## NiAmAtO6 (P312)
ML-r2SCAN+U results
plasma frequency ωp: 0.7 eV

## Ti6Fe5CuAg4 (P41)
ML-DFT (r2SCAN) results
bulk modulus B: 121 GPa

## Fm-3m CaO(100) on I-42d CuAlS2(101)
ML-r2SCAN+rVV10 results
remark: this method failed a lab check
work per unit area to separate the interface into two free surfaces: 0.7 J m⁻²

## HfAl₃ (hafnium trialuminide) (Pm-3m), (100) facet
ML-DFT (r2SCAN) results
specific surface energy: 1.4 J m⁻²

## Zr4Mg2C3 (R-3m)
ML-DFT (r2SCAN) results
estimated energy band gap: 0.0 eV

## cubic double perovskite barium zinc tungstate
ML-DD-r2SCANH with spin-orbit coupling results
estimated energy band gap: 5.2 eV

## Sc₄MgAgZn₂ (R-3m)
ML-DFT (r2SCAN) results
plasma frequency ωp: 3.4 eV

## Si₀.₇₁Hf₀.₂₉O₂ glass
ML-r2SCAN with HSE06's shift results
remark: a learned potential made the glass; this method failed a lab check
estimated Tauc bandgap Eg: 6.3 eV

## AlTaO₄ (aluminium tantalate) (I4₁md), arsenic at an interstitial site (Asᵢ), in the growth that favours it most
ML-r2SCAN with HSE06 band edges results
remark: further charges may be stable
midgap formation energy: 2.8 eV

## KScSiS₄ (P2₁)
ML-r2SCAN+rVV10 results
me*: 2.2 m_0

## BaW₂SeO₉ (P2₁), potassium on the barium site (K(Ba))
ML-r2SCAN with HSE06 band edges results
remark: further charges may be stable
(0/−) acceptor level above the valence band: 1.1 eV

## TlAgPuCl₅ (C2/c)
ML-hybrid DFT (HSE06) results
estimated energy band gap: 3.3 eV

## Na(110) on CaO(110) (rock salt structure)
ML-r2SCAN+rVV10 with HSE06 band edges results
n-type Schottky barrier: 1.5 eV

## Ge₀.₁₅Sb₀.₁₄Te₀.₅₄S₀.₁₇ glass
ML-DFT (r2SCAN) results
remark: a learned potential made the glass
low-frequency dielectric constant: 27

## ZnGa₂Se₂S₂ (P-42₁m), zirconium on the zinc site (Zr(Zn))
ML-r2SCAN with HSE06 band edges results
remark: further charges may be stable
(+/0) donor level above the valence band: 2.2 eV

## (BF₃)(PF₃) (P2₁3)
ML-DFT (r2SCAN) results
electronic dielectric permittivity εel (r2SCAN meta-GGA): 1.9